Note: every value here is a machine-learned estimate of the named method's result; none was calculated or measured. Some random noise has been added.

Turning to an interface between ZrMo$_2$ and Si(111) containing the Ta interstitial (remark: an idealized interface), the surrogate DFT-r2SCAN segregation energy (best interface site versus semiconductor bulk, negative values favour pile-up) amounts to about -2.2 eV.
Here the complex binding energy for neutral defects (positive if bound) for the lanthanum-silicon pair (La_Ga–Si_Ga) in beta-gallia (C2/m) is given by surrogate DFT-HSE06 as 0.99 eV.
The value we adopt for the surrogate DFT-HSE06 capture energy (drop in energy on adding one neutral interstitial to the neutral cluster) of a single vanadium interstitial attached to a vacancy decorated with one In on adjacent substitutional sites in diamond-cubic germanium (Fd-3m) is 2.8 eV.
We report the surrogate DFT-HSE06 binding energy (positive if they attract) (between neutral defects) for the Cr–W complex (Cr_{Si}–W_{Si}) in Si as 1.6 eV.
The short answer is that the surrogate r²SCAN+rVV10 relaxed work of separation (cost per unit area of detaching the film, with the impurity on the more favourable face) for a film of Pb(111) on Ti-ended Ti$_2$AlC(0001) with 1.2e15 atoms/cm² of Ti at the interface (remark: this method has passed no lab check, and failed one on pairs that react) is 2.5 J/m².
As for Cu on Cd's site next to interstitial Sc in zinc-blende CdTe (F-43m), the binding energy of the complex for neutral defects (energy cost of separating the pair) with surrogate DFT-HSE06 comes out at about 2.3 eV.
For reference, the surrogate DFT-r2SCAN interfacial segregation energy (energy at the preferred interface site, taking the semiconductor interior as zero) for the Sb_Si substitutional defect at the interface that SiGe(110) forms with LaSn$_3$ (relaxed from COD 5910073) (remark: an idealized interface) is -1.4 eV.
The surrogate DFT-r2SCAN number for the interfacial segregation energy of a single Zr interstitial at the Si(001) face beneath a layer of Hf$_2$Cu (remark: an idealized interface) is -3.9 eV.
What does surrogate DFT-r2SCAN give for the bulk-to-interface transfer energy (dopant energy at the best interface site minus that in the semiconductor) of a substitutional Zn atom at the plane of contact between SrSi and Si(110) (remark: an idealized interface)? about -1.7 eV.
Estimated segregation energy (energy change on moving the dopant from inside the semiconductor to its most stable interface site) for the Ru (hcp)/Si(111) interface with Be at a site normally held by Si (remark: an idealized interface) (surrogate DFT-r2SCAN): about -2.2 eV.
Going by surrogate DFT-r2SCAN, the dopant segregation energy (best interface site relative to the semiconductor interior, negative if the interface is preferred) for a single N atom replacing Si at the Ti$_3$Sb/SiGe(001) interface (remark: an idealized interface) should be -4.0 eV.
The E_bind for neutral defects (energy released on pairing) for C on In's site next to Se on O's site in bixbyite In2O3 (Ia-3), according to surrogate DFT-HSE06, is 0.78 eV.
For a system consisting of a defect pair in 1L-MoSe$_2$ with an adsorbed Cr atom next to In substituting for Mo, the surrogate DFT-HSE06 neutral-pair binding energy (positive when the pair is more stable than its separate neutral parts) is about 2.58 eV.
Estimated complex binding energy for neutral defects (isolated defects minus complex) for B on Ge's site next to interstitial Pd in zinc-blende SiGe (F-43m, an ordered alloy) (surrogate DFT-HSE06): 0.97 eV.
Our surrogate DFT-r2SCAN estimate of the solute segregation energy (energy with the dopant at its preferred interface site less that with it in the semiconductor) for a single B interstitial where Sr (fcc) meets SiGe(001) (remark: an idealized interface) is -3.3 eV.
This section concerns Be(0001) on NiSi$_2$(110) with 3.7e14 B atoms per square centimetre between them (remark: this method has passed no lab check, and failed one on pairs that react), whose relaxed work of separation (cost per unit area of detaching the film, with the impurity on the more favourable face) in surrogate r²SCAN+rVV10 is 2.8 J/m².
System: the F–O complex (F_i–O_i) in rutile GeO2; functional: surrogate DFT-HSE06; association energy for neutral pair from neutral constituents (energy released on pairing): 1.37 eV.
